ML estimates for known or invented materials (not calculations):

ML-r2SCAN+rVV10 predicts that non-crystalline Ge$_{41}$Si$_{23}$Se$_{36}$ (remark: a learned potential made the glass) has a Young's modulus of elasticity of 49.4 GPa.